All values below are estimates from a machine-learned model of what the named method would give, not calculations or measurements. Some random noise has been added.

As for an overlayer of Au(111) on O-ended PdCoO2(0001) (delafossite structure) with S at 12.5 atoms per nm² at the buried interface (remark: not checked against measurements), the interfacial work of separation with ML-r2SCAN comes out at 0.0 J/m2.
For the binding energy of Si occupying one Ge site with the Fe_Ge substitutional defect as its nearest neighbour in GeO2 (P3121) (remark: all defects neutral), ML-HSE06 yields about 1.1 eV.
The ML-HSE06 number for the neutral-pair binding energy of GaP containing the O_P substitutional defect and Cl at an interstitial site as nearest neighbours is about 3.31 eV.
In ML-HSE06, the defect-pair binding energy associated with W substituting for Si as a nearest neighbour of the Ti interstitial in Si (Fd-3m) (remark: all defects neutral) is 2.31 eV.
Method: ML-r2SCAN+rVV10; property: film-substrate work of separation (including relaxation, with the impurity remaining on the surface where it is more stable); structure: an interface holding H at a coverage of 2/3 ML between CuAu(101) and SiC(10-10) (4H structure) (remark: this method failed its lab check); value: 0.5 J/m².
For a pair of adjacent defects in silicon comprising a substitutional Ni atom and substitutional Ba (remark: all defects neutral), we find the ML-HSE06 pair binding energy to be 1.5 eV.
Checked the ML-r2SCAN interfacial segregation energy for the Cr interstitial sitting between the Co (hcp) film and the Si(001) surface (remark: an idealized interface) and got -2.5 eV.
With exchange and correlation described by ML-HSE06, the binding energy (drop in energy from two distant neutral defects to one neutral pair) for As on the Si sublattice with As on the Si sublattice as its nearest neighbour in SiGe (F-43m) is about 0.3 eV.
For the Ru(0001)/SrO(001) (rock salt structure) interface after the addition of Cr at 9.7 atoms per nm² (remark: not checked against measurements), the interfacial work of separation (both surfaces relaxed, impurity retained by the one that binds it more strongly) expected from ML-r2SCAN is 1.7 J/m².
For the relaxed work of separation (cost per unit area of detaching the film, with the impurity on the more favourable face) for an interface holding 1.3e15 atoms/cm² of B between NiAl(110) and rock salt-type HfN(001) (remark: this method has passed no lab check, and failed one on pairs that react), the ML-r2SCAN+rVV10 value is 3.2 J/m².
The predicted neutral binding energy (referenced to the two isolated neutral defects, positive if pairing is favoured) for one Co atom in place of a host Ge atom and C on the Ge sublattice on neighbouring sites in SiGe, using ML-HSE06, is about -0.2 eV.
The ML-HSE06 result for the binding energy (neutral pair relative to its separate neutral parts, positive if bound) of the 1NN complex of an extra Ag atom between lattice sites with Ge occupying one In site in InGaAs2 (P-4m2) is about -0.25 eV.
For an extra C atom between lattice sites added to a vacant site bordered by three C in substitutional positions in Ge, we find the ML-HSE06 interstitial binding energy (relative to the existing neutral cluster and a distant neutral interstitial, positive if bound) to be about 4.3 eV.
Property: binding energy (drop in energy from two distant neutral defects to one neutral pair); system: the Cu_i defect immediately neighbouring one P atom in place of a host Hf atom in hafnon, HfSiO4; ML-HSE06 value: 3.6 eV.
